ML estimates (not calculations):

DyAuSb [P63mc] was studied in ML-r2SCAN, where its largest principal plasma frequency equals 2.08 eV. Au2Pd5Sc [I4/mmm, tetragonal] was studied in ML-r2SCAN, where its largest principal plasma frequency equals 4.12 eV. Co3Ge4IrLa2 [P-4m2, tetragonal] was studied in ML-r2SCAN, where its largest principal plasma frequency equals 3.12 eV. Ir3PdAl4 [I4/mmm] was studied in ML-r2SCAN, where its largest principal plasma frequency equals 5.81 eV. Within ML-r2SCAN, BiHfPZr [P3221, trigonal] is found to have a largest principal plasma frequency of 2.08 eV. Within ML-r2SCAN, Mg4GaSi4 [I4/mmm] is found to have a largest principal plasma frequency of 6.56 eV. La3Ni2Rh2Si4 [Immm] was studied in ML-r2SCAN, where its largest principal plasma frequency equals 3.51 eV. Within ML-r2SCAN, Ni8In2As [C2/m] is found to have a largest principal plasma frequency of 4.11 eV. BiLaTe4Y [Fdd2, orthorhombic] was studied in ML-r2SCAN+rVV10, where its largest principal plasma frequency equals 3.60 eV. NNi16P [Cmce, orthorhombic] was studied in ML-r2SCAN, where its largest principal plasma frequency equals 2.91 eV. IrPdGa2 [P4/mmm] was studied in ML-r2SCAN, where its largest principal plasma frequency equals 7.23 eV. Within ML-r2SCAN, Sr8InSn11Pd4 [Pnma] is found to have a largest principal plasma frequency of 3.34 eV. Al3Ir2Sc3 [Immm, orthorhombic] was studied in ML-r2SCAN, where its largest principal plasma frequency equals 4.02 eV. Within ML-r2SCAN, InMg [P21/m, monoclinic] is found to have a largest principal plasma frequency of 8.60 eV. Within ML-r2SCAN, Ca4LaPt2Si [P21/m, monoclinic] is found to have a largest principal plasma frequency of 2.61 eV. Within ML-r2SCAN, SrCuAgGe2 [R-3m] is found to have a largest principal plasma frequency of 5.66 eV. HfIn3Ni4Sr2 [P-4m2, tetragonal] was studied in ML-r2SCAN, where its largest principal plasma frequency equals 3.63 eV. Within ML-r2SCAN, Ca2Ga3Mg5 [P-4m2, tetragonal] is found to have a largest principal plasma frequency of 5.23 eV. Within ML-r2SCAN, Al3Hf3Si2Tl [P-6m2, hexagonal] is found to have a largest principal plasma frequency of 3.24 eV. Within ML-r2SCAN, AsCs2MnP [P-3, trigonal] is found to have a largest principal plasma frequency of 2.09 eV. Within ML-r2SCAN, MnSi3V4 [I4/mcm, tetragonal] is found to have a largest principal plasma frequency of 1.85 eV. Au8Ba2CaTi9Zn4 [Cm, monoclinic] was studied in ML-r2SCAN, where its largest principal plasma frequency equals 2.41 eV. Cu2InPb8 [C2/m, monoclinic] was studied in ML-r2SCAN, where its largest principal plasma frequency equals 5.47 eV. Within ML-r2SCAN, Ga2LaPt2Zn [P-3m1, trigonal] is found to have a largest principal plasma frequency of 6.14 eV.